Surrogate-model predictions

{"compound": "α-Al2O3", "system": "Hf substituting for Al beside substitutional As on the Al sublattice", "method": "surrogate HSE06", "remark": "shallow levels aren't counted", "-2/-3 thermodynamic level (from VBM) [eV]": 7.55}
{"compound": "diamond cubic Si", "system": "complex of Pd in place of one Si atom and a Fe_i interstitial", "method": "ML-HSE06", "remark": "shallow levels aren't counted", "ε(+1/0) above the valence band maximum [eV]": 0.46}
{"compound": "4H-SiC", "system": "complex of a gallium atom occupying a carbon site and zinc on the carbon site", "method": "ML-estimated HSE06", "remark": "shallow levels aren't counted", "-2/-3 ionization level above the VBM [eV]": 2.66}
{"compound": "monoclinic HfO2", "space_group": "P21/c", "system": "B_Hf substitutional defect and In on the Hf sublattice on neighbouring sites", "method": "ML-estimated HSE06", "remark": "shallow levels aren't counted", "thermodynamic -2/-3 level above the valence band [eV]": 5.44}